Approximate values: calculated results with some random noise added.

For Al- or In-site Ga at the In0.5Al0.5As-on-InP(001) interface (1.43×10¹⁴ per cm²), the approximate r2SCAN partition energy (inside In0.5Al0.5As less inside InP) is 0.05 eV.
Note that the approximate HSE06 partition energy (inside In0.5Al0.5P less inside In0.5Ga0.5P) for Cl as an interstitial at the interface of In0.5Al0.5P on In0.5Ga0.5P(001) (1.55×10¹⁴ per cm²) is about -0.12 eV.
Applied to interstitial Cu at the Al0.25Ga0.75As/GaAs(001) interface (1.56×10¹⁴ per cm²), approximate r2SCAN gives the partition energy (inside Al0.25Ga0.75As less inside GaAs) as -0.17 eV.
The table lists the approximate r2SCAN partition energy (inside Ge less inside Si) for the Ge/Si(110) heterostructure with an interfacial Ge or Si atom replaced by In (1.59×10¹⁴ per cm²) as about -0.42 eV.
With approximate HSE06, the partition energy (inside Ge less inside Si0.25Ge0.75) for Ge on (001)-oriented Si0.25Ge0.75 with C occupying Ge or Si lattice sites at the interface (1.59×10¹⁴ per cm²) (remark: the alloy is an ordered stand-in) is about 0.02 eV.
Within the approximate HSE06 approximation, the partition energy (inside Ge less inside Si0.25Ge0.75) for Sb in place of Ge or Si at the interface of Ge on Si0.25Ge0.75(001) (1.59×10¹⁴ per cm²) (remark: the alloy is an ordered stand-in) takes the value about 0.0 eV.
If approximate HSE06 is used for the Sb-on-As substitutional defect at the interface of In0.5Al0.5As on (001)-oriented In0.5Ga0.5As (1.44×10¹⁴ per cm²), the resulting partition energy (inside In0.5Al0.5As less inside In0.5Ga0.5As) is about 0.24 eV.
At the approximate r2SCAN level, the partition energy (inside In0.5Al0.5P less inside In0.5Ga0.5P) for interstitial Cu at the In0.5Al0.5P/In0.5Ga0.5P(001) interface (1.55×10¹⁴ per cm²) is -0.1 eV.
The approximate r2SCAN value of the partition energy (inside Si0.5Ge0.5 less inside Si) for Mg in place of Ge or Si at the interface of Si0.5Ge0.5 on Si(001) (1.69×10¹⁴ per cm²) (remark: the alloy is an ordered stand-in) is -0.58 eV.
Approximate r2SCAN predicts the partition energy (inside In0.5Ga0.5P less inside GaAs) for Ga- or In-site Al at the In0.5Ga0.5P-on-GaAs(001) interface (1.56×10¹⁴ per cm²) to be -0.19 eV.
For reference, the approximate HSE06 partition energy (inside Si0.5Ge0.5 less inside Si) for As substituting for Ge or Si at the Si0.5Ge0.5/Si(110) heterointerface (1.19×10¹⁴ per cm²) (remark: the alloy is an ordered stand-in) is about -0.09 eV.
With the approximate r2SCAN functional, the partition energy (inside Ge less inside Si) for the Ge/Si(111) heterostructure with an interfacial Ge or Si atom replaced by Bi (1.95×10¹⁴ per cm²) works out to about 0.2 eV.
Turning to interstitial F at the Al0.5Ga0.5As/GaAs(001) interface (1.56×10¹⁴ per cm²), the approximate r2SCAN partition energy (inside Al0.5Ga0.5As less inside GaAs) amounts to -0.88 eV.
Within approximate HSE06, the partition energy (inside Si0.5Ge0.5 less inside Si) for S substituting for Ge or Si at the Si0.5Ge0.5/Si(111) heterointerface (1.95×10¹⁴ per cm²) (remark: the alloy is an ordered stand-in) comes to about 0.17 eV.
